CeS₂ (#85) / ML-r2SCAN and PBEsol / phonon contribution to the static permittivity: 18.2
CaLaAlO₄ (#107) / ML-r2SCAN / phonon contribution to the static permittivity: 19.9
Na₂CdSi₂S₆ (#9) / ML-r2SCAN / phonon contribution to the static permittivity: 4.15
Y4HfZr3W4O24 (P21) / ML-r2SCAN+U and HSE06 / phonon contribution to the static permittivity: 17.1
K3TaS4 (Pnma) / ML-r2SCAN / phonon contribution to the static permittivity: 4.03
Rb2CaO2 (I4/mmm) / ML-r2SCAN+U and HSE06 / phonon contribution to the static permittivity: 8.3
MgMnLaO4 (P4122) / ML-r2SCAN+U and HSE06 / phonon contribution to the static permittivity: 13.8
Ba₉Pb₃Se₄F₁₂ (#160) / ML-r2SCAN and r2SCAN+rVV10 / phonon contribution to the static permittivity: 13.6
Ho₂MgTiO₆ (#14) / ML-r2SCAN / phonon contribution to the static permittivity: 18.9
Mg₂CuTeO₆ (#1) / ML-r2SCAN+U and HSE06 / phonon contribution to the static permittivity: 6.4
Cs₂Se₂O₇ (#15) / ML-r2SCAN / phonon contribution to the static permittivity: 3.42
C11H8FN3O (Pc) / ML-r2SCAN / phonon contribution to the static permittivity: 0.98
CdMgS₂ (#122) / ML-r2SCAN / phonon contribution to the static permittivity: 3.00
BaSc₂Fe₂O₇ (#139) / ML-r2SCAN+U and HSE06 / phonon contribution to the static permittivity: 26.4
Rb₂S₂ (#189) / ML-r2SCAN and r2SCAN+rVV10 / phonon contribution to the static permittivity: 2.08
HfTi₂N₄ (#2) / ML-r2SCAN and HSE06 / phonon contribution to the static permittivity: 78
Rh₂Sn₃S₃ (#9) / ML-r2SCAN and r2SCAN+rVV10 / phonon contribution to the static permittivity: 7.2
NiMnIn₂O₆ (#146) / ML-r2SCAN+U and HSE06 / phonon contribution to the static permittivity: 8.8
Al₁₅WO₂₄ (#155) / ML-r2SCAN / phonon contribution to the static permittivity: 6.2
Y₂Ag₂Te₃Se (#8) / ML-r2SCAN and r2SCAN+rVV10 / phonon contribution to the static permittivity: 8.6
Gd₃Mg₂Co₄Bi₃O₂₀ (#12) / ML-r2SCAN / phonon contribution to the static permittivity: 12.2
CdHg₂S₃ (#44) / ML-r2SCAN and r2SCAN+rVV10 / phonon contribution to the static permittivity: 8.8
Pb₃Lu₂O₆ (#97) / ML-r2SCAN and HSE06 / phonon contribution to the static permittivity: 17.6
RbZnBr₃ (#127) / ML-r2SCAN+U and HSE06 / phonon contribution to the static permittivity: 5.6
MgBe₂O₃ (#92) / ML-r2SCAN / phonon contribution to the static permittivity: 4.26
Mn(SeO2)2(AsF6)2 (Fdd2) / ML-r2SCAN+U and HSE06 / phonon contribution to the static permittivity: 2.82
olivine-type Mn₂SnSe₄ / ML-r2SCAN+rVV10 and PBEsol+U / phonon contribution to the static permittivity: 6.4
FrCu3SeS (P3m1) / ML-r2SCAN and r2SCAN+rVV10 / phonon contribution to the static permittivity: 1.59
MgIn4FeS8 (P-1) / ML-r2SCAN+rVV10 and PBEsol+U / phonon contribution to the static permittivity: 6.0
LiAlS₂ (#122) / ML-r2SCAN / phonon contribution to the static permittivity: 2.41
MnCr₂Te₄ (#227) / ML-r2SCAN and HSE06 / phonon contribution to the static permittivity: 1.85
Sr₂₃ZnNi₂₄O₇₂ (#8) / ML-r2SCAN+U and PBEsol+U / phonon contribution to the static permittivity: 9.6